Estimated by a model fitted to DFT

P63/m Si3N4(10-10) on P-3m1 BaMg2Bi2(10-11)
functional: ML-r²SCAN+rVV10
work of separation: 1.6 J/m²

K(110) in contact with antifluorite-structured Li2O(110)
functional: ML-r²SCAN+rVV10
remark: this method failed a lab check: a work of adhesion's change between two substrates
work of separation: 0.4 J/m²

Ca(111) in contact with rock salt-structured TaC(001)
functional: ML-r²SCAN+rVV10
remark: this method has passed no lab check, and failed one on pairs that react
work of separation: 1.9 J/m²

In(110) on a SiSe2(010) substrate
functional: ML-r²SCAN+rVV10
remark: this method failed a lab check: work of separation
work of separation: 0.3 J/m²